Rough figures, taken from calculations and perturbed at random

At the approximate HSE06 level, Zr on Sc's site next to Zr on Sc's site in cubic Sc2O3 (Ia-3) shows a (0/-1) level's depth below the conduction band minimum of -0.09 eV.
According to approximate HSE06, the complex formed by an Al substitutional on Hf and Cu at an interstitial site in monoclinic hafnium oxide has a (+2/+1) level's depth below the conduction band minimum of 4.77 eV.
According to approximate HSE06, the complex formed by an O substitutional on N and a missing N atom in β-silicon nitride (remark: the host may rearrange around O_N–v_N(-3); the host may rearrange around O_N–v_N(-4); O_N–v_N(-4) may not be converged) has a (-3/-4) level's depth below the conduction band minimum of 0.14 eV.
According to approximate HSE06, the complex formed by a P substitutional on C and a C self-interstitial in 4H-silicon carbide has a (+2/+1) level's depth below the conduction band minimum of 2.02 eV.
According to approximate HSE06, the complex formed by a C substitutional on Ga and a N self-interstitial in wurtzite gallium nitride has a (+3/+2) level's depth below the conduction band minimum of 2.79 eV.